Ti₂MnSi₂ (#127) | ML-DFT (r2SCAN) | TCW 807 K
BaCuSe₂O₇ (#40) | ML-r2SCAN and HSE06 | longitudinal g_max 65 mV m/N